## RhGaRuTe6 (P42nm)
ML-HSE results
estimated band gap: 0.15 eV

## SrPtSnGe2 (I4mm)
ML-r²SCAN results
modulus of rigidity: 29.2 GPa

## Cs2O3 (Cmc21)
ML-r²SCAN and r²SCAN+rVV10 results
electronic dielectric constant: 2.82

## gallium nitride (000-1) with a PdBi2 overlayer
ML-r²SCAN with HSE06 band edges results
remark: this method failed a lab check
Ec − EF at the interface: 1.90 eV

## red lead (100) [Pbam] on top of strontium yttrium oxide (001) [Pnma]
ML-r²SCAN+rVV10 with HSE06 band edges results
valence band step from SrY2O4 to Pb3O4: 0.63 eV

## CsRbLiGdBr6 (C2/m)
ML-HSE results
estimated band gap: 5.07 eV

## Ti2TcBe(103) slab (P4/mmm)
ML-r²SCAN results
workfunction: 4.27 eV

## Ba3Ti on amorphous HfSiO4
ML-r²SCAN results
remark: a learned potential made the glass; this method failed a lab check
effective workfunction Φ_eff: 3.61 eV

## UZrS2(10-10) slab (P63/mmc)
ML-r²SCAN+rVV10 results
E_surf: 1.46 J/m2

## Mg2InSbO6 (R3)
ML-r²SCAN results
remark: without LO-TO splitting
ω_max(Γ): 696 1/cm

## CeHf3O8 (C2/m)
ML-r²SCAN results
modulus of rigidity: 81 GPa

## tungsten disilicide (110)/ML MoSSe (Se side down) contact
ML-r²SCAN+rVV10 results
work per unit area to rigidly separate the interface: 0.83 J/m2

## Ho2CoHfO6 (P21/c)
ML-r²SCAN+U, with HSE06's ε∞ results
static dielectric constant: 20.4

## amorphous 78.6Nb2O5–21.4HfO2 (mol%)
ML-r²SCAN+rVV10 results
remark: a learned potential made the glass
Young's modulus (Y): 71 GPa

## SrPr2O4 (Fd-3m), Sr and Pr on each other's sites, charge: 0
ML-r²SCAN results
ΔE for site exchange of a nearby atom pair: 0.61 eV

## HfGeS4 in bilayer form
ML-r²SCAN+rVV10 results
remark: this method failed a lab check
work of separation: 0.278 J/m2

## ordered Ga0.875Al0.125Sb (F-43m)
ML-r²SCAN+rVV10 results
modulus of rigidity: 34.5 GPa

## Sr2VSbO6 (Cmc21)
ML-r²SCAN results
hole eff. mass: 7.3 m₀

## Pd(001) on Ni2Si(210) (Co2Si structure)
ML-r²SCAN+rVV10 results
remark: this method failed a lab check
work of separation: 4.04 J/m2

## CoNi2RhIr(001) slab (P21/m)
ML-RPBE results
DFT-RPBE adsorption energy E_ads of S: -1.71 eV

## HoFeNi (Imma)
ML-r²SCAN results
modulus of rigidity: 48.0 GPa

## LuCo9BiO17 (P-1)
ML-r²SCAN+U results
modulus of rigidity: 78 GPa

## Ag3NbTe4 (P-43m)
ML-HSE results
estimated band gap: 1.65 eV

## N8H12Cd2O11 (P-1)
ML-r²SCAN+rVV10 results
electron band mass: 16.2 m₀